| crystal | space group | theory | birefringence at 589 nm |
|---|---|---|---|
| Na4Ti5O12 | Cm, monoclinic | ML-r²SCAN shifted to the HSE06 gap | 0.078 |
| AgBi6O4(AsO4)4 | P-1, triclinic | ML-r²SCAN shifted to the HSE06 gap | 0.27 |
| CsAgGa2Cl8 | P-3, trigonal | ML-r²SCAN shifted to the HSE06 gap with spin–orbit coupling | 0.0085 |
| RbKNaSb | Pca21, orthorhombic | ML-r²SCAN+rVV10 shifted to the HSE06 gap | 0.150 |
| FeWCl6 | C2/c, monoclinic | ML-r²SCAN+U+rVV10 shifted to the HSE06 gap | 0.32 |
| CsSr(N3)3 | C2/c, monoclinic | ML-r²SCAN shifted to the HSE06 gap | 0.62 |
| Na2TiCr2GeO8 | Cm, monoclinic | ML-r²SCAN shifted to the HSE06 gap | 0.130 |
| B10H10Br2O3 | P21, monoclinic | ML-r²SCAN+rVV10 shifted to the HSE06 gap | 0.100 |
| NaGeP | P63mc | ML-r²SCAN+rVV10 shifted to the HSE06 gap | 0.64 |
| Y4Sb2S9 | C2/c, monoclinic | ML-r²SCAN shifted to the HSE06 gap with spin–orbit coupling | 0.220 |
| Na8Bi2PdO10 | P21 | ML-r²SCAN shifted to the HSE06 gap | 0.174 |
| ScBi2AsS3 | P21/c, monoclinic | ML-r²SCAN+rVV10 shifted to the HSE06 gap | 0.78 |
| gallium(III) phosphate (GaPO4) | Pnc2, orthorhombic | ML-r²SCAN shifted to the HSE06 gap | 0.0136 |
| PtSe | P42/m | ML-r²SCAN shifted to the HSE06 gap | 0.52 |
| Re4Xe3O10F14 | P-1, triclinic | ML-r²SCAN+rVV10 shifted to the HSE06 gap | 0.32 |
| Li9WN5 | P-1 | ML-r²SCAN shifted to the HSE06 gap | 0.077 |